Output of a DFT surrogate for possibly hypothetical materials (not first-principles results)

| Compound | Method | Interface energy [J m-2] |
|---|---|---|
| Y3Si5 on 3C-SiC(110) | ML-DFT-r2SCAN | 2.0 |
| Ta3Sn/CdSe(0001) interface | ML-DFT-r2SCAN | 0.5 |
| V3Pd/In2AsP(110) interface | ML-DFT-r2SCAN | 0.4 |
| PtGe2/O-terminated diamond(001) interface | ML-DFT-r2SCAN | -1.3 |